Machine-learning estimates, not calculations

2H-MoS₂ (P6₃/mmc, #194), (V(Mo) + Liᵢ) complex by ML-predicted HSE06 → binding energy (positive if they attract) (between neutral defects) 2.05 eV
m-HfO₂, (Al(Hf) + Coᵢ) complex by estimated HSE06 (remark: shallow levels aren't counted) → transition level above valence band (+1/0) 3.22 eV
2H-WSe₂, (Mg(W) + V(W)) complex by ML-HSE06 → binding energy (positive if they attract) (Mg_W(0) + v_W(0) → Mg_W–v_W(0)) 1.98 eV
wurtzite AlN (P6₃mc, #186), (Be(Al) + Clᵢ) complex by ML-estimated HSE06 → binding energy (positive if they attract) (Be_Al(-1) + Cl_i(0) → Be_Al–Cl_i(-1)) 1.01 eV
C (Fd-3m), interstitial Co next to interstitial H by ML-HSE06 → binding energy (positive if they attract) (Fermi level at the conduction band's bottom) 1.15 eV
C-type Y₂O₃, (Naᵢ + Oᵢ) complex by ML-predicted HSE06 (remark: shallow levels aren't counted) → transition level above valence band (+2/+1) 0.46 eV
zircon-type HfSiO₄, (As(Si) + Y(Hf)) complex by ML-predicted HSE06 (remark: shallow levels aren't counted) → transition level above valence band (0/-2) 4.9 eV
CuAu-I ordered InGaAs₂ (P-4m2, #115), (Be(Ga) + Crᵢ) complex, atomically ordered alloy by ML-estimated HSE06 (remark: shallow levels aren't counted) → transition level above valence band (+1/0) 0.45 eV
4H-SiC, (B(Si) + Pd(C)) complex by ML-HSE06 → binding energy (positive if they attract) (B_Si(-1) + Pd_C(+1) → B_Si–Pd_C(0)) 2.11 eV
argutite (GeO₂), (Be(Ge) + Cu(Ge)) complex by ML-predicted HSE06 (remark: shallow levels aren't counted) → transition level above valence band (-3/-4) 2.54 eV
rhombohedral LiTaO₃ (R3c, #161), interstitial arsenic (Asᵢ) diffusion, charge state -1 by ML-predicted r²SCAN → migration barrier 0.73 eV
monoclinic InGaZnO₄ (P2/m, #10), (Cd(Zn) + Se(O)) complex, atomically ordered alloy by surrogate HSE06 (remark: shallow levels aren't counted) → transition level above valence band (+2/+1) 0.84 eV
β-Si3N4 (P63/m), interstitial H next to interstitial vanadium (V, which isn't a vacancy) by ML-HSE06 → binding energy (positive if they attract) (H_i(+1) + vanadium_i(0) → H_i–vanadium_i(+1)) 1.94 eV
zinc-blende ZnS (F-43m, #216), interstitial tin (Snᵢ) diffusion, charge state 0 by ML-estimated r²SCAN → migration barrier 0.73 eV
monoclinic ZrO₂, (Ba(Zr) + Sr(Zr)) complex by surrogate HSE06 → binding energy (positive if they attract) (Ba_Zr(0) + Sr_Zr(-2) → Ba_Zr–Sr_Zr(-2)) 0.93 eV
zinc-blende SiGe, (Pd(Ge) + Pt(Si)) complex, atomically ordered alloy by surrogate HSE06 (remark: shallow levels aren't counted) → transition level above valence band (+1/0) 0.08 eV
h-BN (P6₃/mmc, #194), (Mn(B) + W(B)) complex by estimated HSE06 (remark: shallow levels aren't counted) → transition level above valence band (+2/+1) 1.68 eV
alpha-quartz SiO2 (P3221), Cd on Si's site next to a vacancy of Si by ML-estimated HSE06 (remark: shallow levels aren't counted) → transition level above valence band (0/-1) 2.32 eV
AlAs (F-43m), O migration by the vacancy mechanism, zinc-blende, on As's site, paired with a vacancy of As, charge +2 by estimated r²SCAN → migration barrier 2.55 eV
CaF2 (Fm-3m), Ga on F's site next to O on F's site by ML-estimated HSE06 → binding energy (positive if they attract) (Ga_F(0) + O_F(-1) → Ga_F–O_F(-1)) 1.13 eV
anatase (TiO₂), (V(O) + Liᵢ) complex by ML-HSE06 → binding energy (positive if they attract) (Fermi level at mid-gap) -0.13 eV
cuprite (Cu₂O), (W(Cu) + V(O)) complex by surrogate HSE06 → binding energy (positive if they attract) (between neutral defects) 0.26 eV
bixbyite In₂O₃, (Niᵢ + Oᵢ) complex by estimated HSE06 → binding energy (positive if they attract) (Ni_i(0) + O_i(0) → Ni_i–O_i(0)) 1.63 eV
Al2O3 (R-3c), Sb migration by the interstitial mechanism, corundum, charge +1 by surrogate r²SCAN → migration barrier 2.26 eV